{"compound": "Mg4SbBr5", "space_group": "I4_1/amd", "method": "ML-r2SCAN+rVV10", "predicted least direct gap [eV]": 2.04}
{"compound": "CrTi2Se14", "space_group": "P312", "method": "ML-HSE06+D3", "predicted least direct gap [eV]": 1.04}
{"compound": "SrCaTaN3", "space_group": "Cc", "method": "ML-DFT-HSE06", "predicted least direct gap [eV]": 3.57}
{"compound": "Ba2TeO3", "space_group": "P1", "method": "ML-DFT-r2SCAN", "predicted least direct gap [eV]": 2.07}
{"compound": "Mg6PbSe8", "space_group": "Fm-3m", "method": "ML-DFT-HSE06", "predicted least direct gap [eV]": 0.94}
{"compound": "Zn3Sb4O6F6", "space_group": "R3m", "method": "ML-r2SCAN+U", "predicted least direct gap [eV]": 3.72}
{"compound": "FrCa3Cu2Ag3Cl12", "space_group": "P-1", "method": "ML-DFT-HSE06", "predicted least direct gap [eV]": 3.71}
{"compound": "Ba2Sr3Ni2P8N18", "space_group": "Cc", "method": "ML-DFT-HSE06", "predicted least direct gap [eV]": 3.38}